Within ML-RPBE, the (211) surface of Mo2Rh in I4/mcm is found to have a RPBE adsorption energy of CO of -1.9 eV.

Within ML-RPBE, an OsEu3O7(110) slab in Cmcm, orthorhombic is found to have an Ead of O using RPBE of 1.8 eV.

Within an ML model of the study of adsorption in HSE06 (starting from r2SCAN's structures), the (110) surface of In2SiS in I-42d is found to have an E_ads of CO (HSE06) of -0.4 eV.

an AuRh2H2(103) slab in I4/mmm, tetragonal was studied in ML-RPBE, where its Ead of N using RPBE equals 0.2 eV.